Sb (0001) deposited on lithium niobate-type LiTaO3 (10−10); ML-r2SCAN+rVV10 with HSE06 band edges; Schottky barrier height for electrons 1.8 eV
Al(111) on CaO(110) (rock salt structure); ML-r2SCAN+rVV10 with HSE06 band edges; Schottky barrier height for electrons 1.3 eV
Pb(111) on Y2SiO5(−111) (X2 oxyorthosilicate structure); ML-r2SCAN+rVV10 with HSE06 band edges; Schottky barrier height for electrons 2.9 eV
Hf (0001) deposited on thortveitite-type Y2Si2O7 (111); ML-r2SCAN+rVV10 with HSE06 band edges; Schottky barrier height for electrons 1.7 eV
RuAl(110) on ZnO(10−10) (wurtzite structure); ML-r2SCAN+rVV10 with HSE06 band edges; Schottky barrier height for electrons 0.0 eV
Sc (0001) deposited on rhombohedral trifluoride-type AlF3 (01−12); ML-r2SCAN+rVV10 with HSE06 band edges; Schottky barrier height for electrons 2.6 eV
Tl(0001) on BeAl2O4(101) (olivine structure); ML-r2SCAN+rVV10 with HSE06 band edges; Schottky barrier height for electrons 4.3 eV
Pt (111) deposited on Al-ended γ-LiAlO2-type LiAlO2 (101); ML-r2SCAN+rVV10 with HSE06 band edges; Schottky barrier height for electrons 3.8 eV
TiN(001) on Ca-ended CaSnO3(010) (orthorhombic perovskite structure); ML-r2SCAN+rVV10 with HSE06 band edges; Schottky barrier height for electrons -0.2 eV
La (001) deposited on In2O3 (110) (bixbyite type); ML-r2SCAN+rVV10 with HSE06 band edges; Schottky barrier height for electrons -0.6 eV
CoAl (110) deposited on In2O3 (0001) (corundum type); ML-r2SCAN+rVV10 with HSE06 band edges; Schottky barrier height for electrons -0.6 eV
CuZn (110) deposited on shcherbinaite-type V2O5 (001); ML-r2SCAN+rVV10 with HSE06 band edges; Schottky barrier height for electrons 0.5 eV
Sb (0001) deposited on shcherbinaite-type V2O5 (001); ML-r2SCAN+rVV10 with HSE06 band edges; Schottky barrier height for electrons 0.5 eV
Nb(110) on MgGa2O4(001) (spinel structure); ML-r2SCAN+rVV10 with HSE06 band edges; Schottky barrier height for electrons 0.8 eV
Ir(111) on SiC(11−20) (4H structure); ML-r2SCAN+rVV10 with HSE06 band edges; Schottky barrier height for electrons 1.8 eV
Ag (001) deposited on lithium niobate-type LiTaO3 (11−20); ML-r2SCAN+rVV10 with HSE06 band edges; Schottky barrier height for electrons 1.1 eV